Surrogate-model predictions

Calculations on the Te–In complex (Te_O–In_Hf) in m-HfO2 with ML-estimated HSE06 yield a binding energy (positive if they attract) (between neutral defects) of 2.18 eV.
Calculations on the Li–Br complex (Li_i–Br_Si) in 4H-SiC with ML-HSE06 (remark: shallow levels aren't counted) yield a transition level above valence band (0/-1) of 3.08 eV.